README: all listed values are machine-learned estimates of what the stated method would give and should not be cited as calculations or measurements. Some random noise has been added.

Note that the ML-predicted r²SCAN+rVV10 relaxed separation work (lower of the values for leaving the impurity on the film or on the substrate) for a layer of tin(100) on a substrate of B-type pentoxide-type tantalum pentoxide (100) with carbon at an areal density of 12.2 nm^-2 sandwiched between them (remark: this method failed a lab check: a work of adhesion's change between two substrates) is 0.4 J m-2.
The relaxed work of separation obtained with ML-predicted r²SCAN for the rhodium(111)/Si-terminated X1 oxyorthosilicate-type lanthanum oxyorthosilicate (010) interface with 1.1e15 atoms/cm² of fluorine (remark: not checked against measurements) is 0.96 J m-2.
The predicted relaxed separation energy per unit area for an overlayer of barium(110) on B-terminated aluminium diboride-type vanadium diboride (0001) with 9.0 atoms of nitrogen per square nanometre at the buried interface (remark: not checked against measurements), using ML-predicted r²SCAN, is about 1.79 J m-2.
The ML-predicted r²SCAN+rVV10 number for the work of separation (relaxed, with the impurity staying on whichever surface gives the lower energy) of the palladium(111)/rutile-type osmium dioxide (110) interface after the addition of a sheet density of 3.3e14 boron atoms per cm² (remark: this method has passed no lab check, and failed one on pairs that react) is 2.4 J m-2.
Result for the ruthenium(0001)/andalusite-type Al$_2$SiO$_5$(001) junction incorporating 4.9 atoms/nm² of nitrogen (remark: this method failed a lab check: a work of adhesion's change between two substrates), ML-predicted r²SCAN+rVV10 level, relaxed work of separation: about 1.1 J m-2.
As for the palladium(001)/delafossite-type PtCoO$_2$(01$\bar{1}$2) boundary decorated with 11.6 atoms/nm² of boron (remark: this method has passed no lab check, and failed one on pairs that react), the work of separation (relaxed separated slabs minus the joined interface, per unit area, with the impurity on its preferred side) with ML-predicted r²SCAN+rVV10 comes out at 2.2 J m-2.
Property: work of separation (relaxed separated slabs minus the joined interface, per unit area, with the impurity on its preferred side); system: the ruthenium(0001)-on-rock salt-type niobium carbide (001) interface carrying chlorine at a coverage of 0.86 ML (remark: not checked against measurements); ML-predicted r²SCAN value: 1.51 J m-2.
Using ML-predicted r²SCAN+rVV10, we find that the impurity-modified work of separation for a layer of hafnium(0001) on a substrate of Hf-terminated aluminium diboride-type hafnium diboride (0001) with 1.0e15 atoms/cm² of aluminum sandwiched between them (remark: this method has passed no lab check, and failed one on pairs that react) is about 3.68 J m-2.
The relaxed interfacial work of separation that ML-predicted r²SCAN+rVV10 assigns to the cadmium(0001)/FeSi-type cobalt monosilicide (110) boundary decorated with 2.5e14 atoms/cm² of hydrogen (remark: this method has passed no lab check, and failed one on pairs that react) is 1.35 J m-2.
For the cobalt(0001)/indium oxide (01$\bar{1}$2) (corundum type) interface after the addition of 2.4 boron atoms per square nanometre (remark: not checked against measurements), the impurity-modified work of separation expected from ML-predicted r²SCAN is 2.2 J m-2.
ML-predicted r²SCAN+rVV10 relaxed separation energy per unit area for an interface holding hydrogen impurities at 1.3e15 cm⁻² between ruthenium(0001) and rutile-type osmium dioxide (110) (remark: this method has passed no lab check, and failed one on pairs that react): 1.6 J m-2.
The ML-predicted r²SCAN data give the relaxed interfacial work of separation for an overlayer of copper(111) on orthorhombic perovskite-type sodium tantalate (010) with an amount of fluorine equivalent to 1/3 ML at the buried interface (remark: not checked against measurements) as 0.7 J m-2.
Density functional theory with ML-predicted r²SCAN puts the relaxed film-substrate work of separation for the CuAu(101)/Zr-terminated aluminium diboride-type zirconium diboride (0001) junction incorporating sulfur at an areal density of 6.4 nm^-2 (remark: not checked against measurements) at 0.7 J m-2.
Estimated interfacial work of separation (both surfaces relaxed, impurity retained by the one that binds it more strongly) for gold(001) on Al-terminated 211 MAX-type Nb$_2$AlC(0001) with a sheet density of 8.0e14 silicon atoms per cm² where the two meet (remark: this method has passed no lab check, and failed one on pairs that react) (ML-predicted r²SCAN+rVV10): 2.8 J m-2.
With the ML-predicted r²SCAN+rVV10 functional, the relaxed separation work (lower of the values for leaving the impurity on the film or on the substrate) for the copper(111)/rutile-type tin dioxide (101) interface after the addition of hydrogen at 0.73 monolayer coverage (remark: this method failed a lab check: a work of adhesion's change between two substrates) works out to about 1.46 J m-2.
Within the ML-predicted r²SCAN approximation, the film-substrate work of separation (including relaxation, with the impurity remaining on the surface where it is more stable) for a layer of bismuth(0001) on a substrate of Sc-terminated aluminium diboride-type scandium diboride (0001) with 3.6 oxygen atoms per square nanometre sandwiched between them (remark: not checked against measurements) takes the value 0.8 J m-2.
Using ML-predicted r²SCAN, we find that the relaxed work of separation (impurity left on the energetically preferred surface) for silver(111) bonded to pseudobrookite-type tantalum(V) nitride (110) with oxygen at a coverage of 1/2 ML in between (remark: not checked against measurements) is 0.9 J m-2.
Using ML-predicted r²SCAN+rVV10, we find that the film-substrate work of separation (including relaxation, with the impurity remaining on the surface where it is more stable) for the molybdenum(110)/A-type sesquioxide-type lanthanum oxide (0001) interface after the addition of 2.8e14 hydrogen atoms per square centimetre (remark: this method failed a lab check: a work of adhesion's change between two substrates) is 1.49 J m-2.
